ML-r²SCAN predicts that ScSb on Ge(110) has an interfacial energy σ of 0.54 J m⁻². ML-HSE gives the magnesium scandium aluminum sulfide Mg₂ScAlS₅ [Cmc2₁] an ε∞ of 5.17. ML-r2SCAN+rVV10 with HSE06 band edges predicts that monoclinic NbSb₂(001) on top of perovskite YScO₃(001) (remark: this method failed a lab check) has a Schottky barrier Φn of 2.40 eV. an ML model of the study of adsorption in HSE06 (starting from r2SCAN's structures) predicts that a (001) slab of barium lanthanum platinum germanide BaLaPtGe₂ [C2/m] has an Ead of S using HSE06 of -2.10 eV. ML-r²SCAN gives Sc₃N₂Se [P-1] a rigidity modulus of 102 GPa. ML-r2SCAN+rVV10 with HSE06 band edges predicts that the monoclinic NdSe₂(100)/cubic CdTe(110) interface (remark: 4f levels left out) has a VBO (NdSe₂ relative to CdTe) of 0.01 eV. ML-r2SCAN+rVV10 predicts that the interface between CuAu(101) and graphite-structured C(0001) (remark: this method failed a lab check) has a work of separation W_sep of 0.47 J m⁻². ML-HSE06 + spin-orbit coupling predicts that an Al₀.₅Ga₀.₅As₀.₁₂₅P₀.₈₇₅/Al₀.₀₆₂₅Ga₀.₉₃₇₅P heterostructure (substrate: AlAs₀.₈₇₅Sb₀.₁₂₅(001)) (remark: this method failed a lab check) has a CBO (Al₀.₀₆₂₅Ga₀.₉₃₇₅P relative to Al₀.₅Ga₀.₅As₀.₁₂₅P₀.₈₇₅) of 0.02 eV.